Calculated results with some random noise added

Compound, Symmetry, System, Method, Result
AlN, P63mc, "Au(i) [-1], wurtzite", approximate r2SCAN, migration barrier (within the (0 0 1) plane) 0.12 eV
TiO2, I41/amd, "Al in interstitial configuration in charge state +3, anatase", approximate r2SCAN, activation energy for migration (in all three dimensions) 1.39 eV